Compound; Space group; Functional; Result
InRu5Sc4; Pmm2; ML-DFT (r2SCAN); lowest plasmon 12 eV
K3NaHf2Al4O12; P1; ML-hybrid DFT (HSE06); estimated least direct gap 5.7 eV
CoNd2Ge2; C2/m; ML-DFT (r2SCAN); transverse sound speed 2.5 km/s
VBaAsS6; P312; ML-r2SCAN shifted to the HSE06 gap; refractive index at 589 nm (across c) 3.0